| Compound | Theory | Remark | Work of separation [J/m^2] |
|---|---|---|---|
| rhenium (0001)–yttrium disilicate (110) (thortveitite structure) interface | ML-r2SCAN+rVV10 | this method failed a lab check | 1.20 |
| lead (001)–tantalum carbide (110) (rock salt structure) interface | ML-r2SCAN+rVV10 | this method failed a lab check | 2.02 |
| lead (111)–vanadium carbide (110) (rock salt structure) interface | ML-r2SCAN+rVV10 | this method failed a lab check | 2.03 |
| nickel (111)–tantalum pentoxide (110) (B-type pentoxide structure) interface | ML-r2SCAN+rVV10 | this method failed a lab check | 1.39 |